Crystal & Symmetry & Theory & Remark & Result \\
\hline
amorphous Si$_{15.4}$Ta$_{13.5}$La$_{2.5}$O$_{68.5}$ & - & ML-r2SCAN meta-GGA & a learned potential made the glass & estimated bandgap with tail states 3.94 eV \\
cubic Bi$_2$Ir & Pa$\bar{3}$ & ML-r2SCAN meta-GGA & - & modulus of rigidity 32.3 GPa \\
trigonal Al$_2$GeIn$_2$O$_{12}$Si & P$\bar{3}$1c & ML-r2SCAN meta-GGA & - & modulus of rigidity 110 GPa \\
tetragonal CoF$_{15}$La$_3$SrTi & I4/mmm & ML-HSE06 hybrid DFT & - & estimated electronic band gap 2.97 eV \\
Ba (110) on a Co-ended FeSi-structured CoSi (111) substrate & - & ML-r2SCAN+rVV10 & this method failed a lab check & interface separation energy 2.26 J/m2 \\
amorphous Cu$_{53}$Ge$_{47}$ & - & ML-r2SCAN meta-GGA & a learned potential made the glass & mass per unit volume 7.07 g/cm3 \\
tetragonal FeO$_6$Pb$_2$Ta & I4mm & ML-HSE06 hybrid DFT & - & high-frequency dielectric constant 5.66 \\
La2NBr2F & Ibam & ML-HSE06 hybrid DFT & - & high-frequency dielectric constant 4.28 \\
trigonal Mg$_2$MoN$_4$Ti & P3m1 & ML-r2SCAN meta-GGA & - & estimated electronic band gap 0.07 eV \\
crystalline Re/HfSiO$_4$ interface, with 7 O/nm² at the interface & - & ML-r2SCAN meta-GGA & a learned potential made the glass; this method failed a lab check & WF_eff 5.36 eV \\
VFe14NiSe8 & P31 & ML-r2SCAN meta-GGA & - & B$_0$ 50.1 GPa \\
amorphous Ga$_{36}$Ge$_{25}$As$_{39}$ & - & ML-r2SCAN with HSE06's shift & a learned potential made the glass; this method failed a lab check & estimated Tauc gap 0.81 eV \\